Output of a DFT surrogate for known or invented materials (not first-principles results).

We ran ML-DFT-r2SCAN on Ba₅Ru₂O₁₀ (C222₁) (at a temperature of 300 K) and found that its frequency below which heat is carried (50%) is 38.5 cm-1.
When CuHg₂AlS₄ (I4̄) (at a temperature of 300 K) is calculated with ML-DFT-r2SCAN, the frequency below which heat is carried (50%) is 22.4 cm-1.
We ran ML-DFT-r2SCAN on BaCl₂F₈ (P4/mcc) (at a temperature of 300 K) and found that its frequency below which heat is carried (50%) is 41.9 cm-1.
When Na₅Nd₄Ge₄O₁₆F (I4̄) (at a temperature of 300 K) is calculated with ML-DFT-r2SCAN, the frequency below which heat is carried (50%) is 43.0 cm-1.
When Nd2V2Bi2O11 (P1) (at 300 K) is calculated with ML-DFT-r2SCAN, the frequency below which heat is carried (50%) is 38.7 cm-1.
We ran ML-DFT-r2SCAN on Sm2OS2 (P21/c) (at 300 K) and found that its frequency below which heat is carried (50%) is 44.5 cm-1.
We ran ML-DFT-r2SCAN on Al2Si2O7 (C2/m) (at 300 K) and found that its frequency below which heat is carried (50%) is 107 cm-1.
When Pr₃CCl₅ (C2/c) (at a temperature of 300 K) is calculated with ML-r2SCAN+rVV10, the frequency below which heat is carried (50%) is 33.7 cm-1.
We ran ML-DFT-r2SCAN on RhP₃ (P1̄) (at a temperature of 300 K) and found that its frequency below which heat is carried (50%) is 83.8 cm-1.
When Ba₂P₃I (C2/c) (at a temperature of 300 K) is calculated with ML-DFT-r2SCAN, the frequency below which heat is carried (50%) is 34.6 cm-1.
When Na₅Nd₄Si₄O₁₆F (I4̄) (at a temperature of 300 K) is calculated with ML-DFT-r2SCAN, the frequency below which heat is carried (50%) is 49.6 cm-1.
We ran ML-r2SCAN+rVV10 on Zr₁₅SbO₇N₁₇ (P1) (at a temperature of 300 K) and found that its frequency below which heat is carried (50%) is 68.4 cm-1.
When Ba3B19O7 (C2) (at 300 K) is calculated with ML-DFT-r2SCAN, the frequency below which heat is carried (50%) is 80.1 cm-1.
When YSiSe₃ (R3̄) (at a temperature of 300 K) is calculated with ML-r2SCAN+rVV10, the frequency below which heat is carried (50%) is 37.2 cm-1.
When Ca₄V₃O₇ (Immm) (at a temperature of 300 K) is calculated with ML-r2SCAN+U, the frequency below which heat is carried (50%) is 93 cm-1.
When Na8HfAs4 (Fd-3m) (at 300 K) is calculated with ML-r2SCAN+rVV10, the frequency below which heat is carried (50%) is 32.0 cm-1.
We ran ML-DFT-r2SCAN on Pb2Cu2TiS5 (C2/m) (at 300 K) and found that its frequency below which heat is carried (50%) is 48.0 cm-1.
When BaSnF₆ (R3̄) (at a temperature of 300 K) is calculated with ML-DFT-r2SCAN, the frequency below which heat is carried (50%) is 49.6 cm-1.
We ran ML-DFT-r2SCAN on Hg₂CuTeO₆ (R32) (at a temperature of 300 K) and found that its frequency below which heat is carried (50%) is 42.5 cm-1.
We ran ML-DFT-r2SCAN on Tb₃MnAlS₇ (P6₃) (at a temperature of 300 K) and found that its frequency below which heat is carried (50%) is 35.4 cm-1.
We ran ML-r2SCAN+rVV10 on Ca₂ZnSbP (P2₁/m) (at a temperature of 300 K) and found that its frequency below which heat is carried (50%) is 41.1 cm-1.
When RbLuTe₂ (P1) (at a temperature of 300 K) is calculated with ML-r2SCAN+rVV10, the frequency below which heat is carried (50%) is 31.8 cm-1.
We ran ML-r2SCAN+rVV10 on Ca₂NbRbSe₅ (Cmc2₁) (at a temperature of 300 K) and found that its frequency below which heat is carried (50%) is 38.1 cm-1.
We ran ML-DFT-r2SCAN on LaCeScPN₅ (Fmmm) (at a temperature of 300 K) and found that its frequency below which heat is carried (50%) is 67.1 cm-1.